Estimated by a model fitted to DFT

Formula  Theory  Remark  Work of separation W_sep [J/m²]
La(001) on ZrSi2(001) (C49 structure)  ML-predicted r2SCAN+rVV10  this method has passed no lab check, and failed one on pairs that react  2.44
B2 HoRh(110)/tetragonal TiAl(110) stack  ML-predicted r2SCAN+rVV10  -  2.93
β-Mo2N(101)/cubic Nb3Pt(110) stack  ML-predicted r2SCAN+rVV10  -  5.22
orthorhombic Y3TaO7(010)/cubic FeS2(100) stack  ML-predicted r2SCAN+rVV10  -  1.01
hexagonal MoTe2(0001)/zircon-type GdVO4(100) stack  ML-predicted r2SCAN+rVV10  -  0.33
P-421c Pd4Se(100) on I41/amd TiO2(112)  ML-predicted r2SCAN+rVV10  this method failed a lab check: work of separation  1.16
P21/c Bi2O3(10-1) on Fm-3m BaO(100)  ML-predicted r2SCAN+rVV10  -  0.61
tetragonal Co2B(110)/tetragonal Zr3GeO8(001) stack  ML-predicted r2SCAN+rVV10  this method failed a lab check: work of separation  2.22
Cmcm HfGe2(010) on Fm-3m HfB12(100)  ML-predicted r2SCAN+rVV10  -  3.51
ZrN(110)–Fe(110) interface  ML-predicted r2SCAN+rVV10  this method has passed no lab check, and failed one on pairs that react  3.79
cubic ZrMo2(100)/hexagonal ZnO(11-20) stack  ML-predicted r2SCAN+rVV10  this method failed a lab check: work of separation  3.01
hexagonal PtSn(10-10)/orthorhombic YGe(010) stack  ML-predicted r2SCAN+rVV10  -  2.1
P4/mcc NbTe4(100) on P63/mmc Zn(0001)  ML-predicted r2SCAN+rVV10  -  0.52
Pm-3m FeNi3(110) on Pm-3m ErMg(100)  ML-predicted r2SCAN+rVV10  -  3.57
TiSi2(001) (Fddd)/tetragonal Pb2ZrTiO6(110) [perovskite (100)] stack  ML-predicted r2SCAN+rVV10  this method failed a lab check: work of separation  1.61
Fm-3m Co2FeAl(110) on Cmc21 SrBi2Ta2O9(100)  ML-predicted r2SCAN+rVV10  this method failed a lab check: work of separation  1.85